Wherever a method is named below, the value is a machine-learned estimate of what it would give, not a calculation or measurement. Some random noise has been added.

With the surrogate r2SCAN meta-GGA functional, the relaxed work of separation for In(101)/Ta-terminated Ta2N(0001) (ε-Fe2N structure) with 0.69 ML of hydrogen between film and substrate (remark: not checked against measurements) works out to 1.92 J/m2.
With surrogate r2SCAN meta-GGA, the relaxed separation work (lower of the values for leaving the impurity on the film or on the substrate) for the Mg(0001)/B-terminated VB2(0001) (aluminium diboride structure) boundary decorated with 5.0 atoms/nm² of carbon (remark: not checked against measurements) is about 2.2 J/m2.
Our surrogate r2SCAN meta-GGA estimate of the relaxed work of adhesion for NiAl(110) on Mo2C(111) (ζ-Fe2N structure) with a sheet density of 6.1e14 fluorine atoms per cm² between them (remark: not checked against measurements) is 0.79 J/m2.
According to surrogate r2SCAN+rVV10, the work of separation (relaxed, with the impurity staying on whichever surface gives the lower energy) for the Be(0001)/Nb-terminated NbB2(0001) (aluminium diboride structure) boundary decorated with 8.6e14 atoms/cm² of hydrogen (remark: this method has passed no lab check, and failed one on pairs that react) equals 3.0 J/m2.
Next is the RuAl(110)/WC-terminated W2C(110) (ζ-Fe2N structure) junction incorporating 2.5e14 atoms/cm² of fluorine (remark: not checked against measurements), where surrogate r2SCAN meta-GGA puts the relaxed interfacial work of separation at about 2.8 J/m2.
Result for a layer of Co(0001) on a substrate of N-terminated MoN(11-20) (δ-MoN structure) with oxygen at an areal density of 6.3 nm^-2 sandwiched between them (remark: not checked against measurements), surrogate r2SCAN meta-GGA level, relaxed adhesion energy (work per area to split the interface, minimized over which surface keeps the impurity): about 0.8 J/m2.
Surrogate r2SCAN meta-GGA puts the relaxed separation energy per unit area for a film of Cu(001) on TaN(110) (rock salt structure) with boron at an areal density of 12.2 nm^-2 at the interface (remark: not checked against measurements) at about 3.11 J/m2.
For the separation energy per unit area (after relaxation, impurity kept on the side that minimizes the energy) of the Cd(0001)/B-terminated ZrB2(0001) (aluminium diboride structure) interface after the addition of hydrogen at 8.7 atoms per nm² (remark: this method has passed no lab check, and failed one on pairs that react), surrogate r2SCAN+rVV10 yields 0.8 J/m2.
Our surrogate r2SCAN meta-GGA estimate of the relaxed work of separation (cost per unit area of detaching the film, with the impurity on the more favourable face) for the Ir(111)/PtCoO2(01-12) (delafossite structure) boundary decorated with 8.7 hydrogen atoms per square nanometre (remark: not checked against measurements) is 1.18 J/m2.
Checked the surrogate r2SCAN meta-GGA relaxed interfacial work of separation for Zn(0001) on SrMoO4(001) (scheelite structure) with magnesium at 5.7 atoms per nm² trapped beneath the film (remark: not checked against measurements) and got 1.09 J/m2.
Note on the Sn(100)/Al2O3(100) (β-gallia structure) junction incorporating a sheet density of 7.2e14 carbon atoms per cm² (remark: not checked against measurements): interfacial work of separation with surrogate r2SCAN meta-GGA is 0.0 J/m2.
Based on surrogate r2SCAN+rVV10, the work of adhesion (energy per area to part the interface into relaxed surfaces, leaving the impurity where the energy is lower) for the Ag(111)-on-Ta-terminated TaB2(0001) (aluminium diboride structure) interface carrying boron impurities at 1.0e15 cm⁻² (remark: this method has passed no lab check, and failed one on pairs that react) is estimated at about 3.3 J/m2.
Our surrogate r2SCAN meta-GGA estimate of the relaxed work of separation for Cu(001) on V2C(111) (ζ-Fe2N structure) with chlorine impurities at 1.1e15 cm⁻² where the two meet (remark: not checked against measurements) is about 0.5 J/m2.
